ML estimates for real and hypothetical materials (not first-principles results).

- AgScGeS3 (Pnma, #62): ML-r2SCAN shifted to the HSE06 gap direct optical absorption coefficient α at λ = 589 nm 2.4 per μm
- L12 MgPt3: ML-r2SCAN+rVV10 density of states at the Fermi energy 0.89 per eV per atom
- Am(OH)2Br (P2_1/m, #11): ML-r2SCAN shifted to the HSE06 gap direct optical absorption coefficient α at λ = 589 nm 0.0 per μm
- Eu3Si4Ge2O15 (P-1, #2): ML-r2SCANh highest magnetic moment on any atom 6.9 μ_B